1. hexagonal In1 Nb4 S8 (P6<sub>3</sub>/mmc, hexagonal): ML-DFT-r2SCAN widest phonon gap 23 cm-1
2. triclinic Hg1 Mg1 Se3 Zn1 (P-1, triclinic): ML-DFT-r2SCAN widest phonon gap 37 cm-1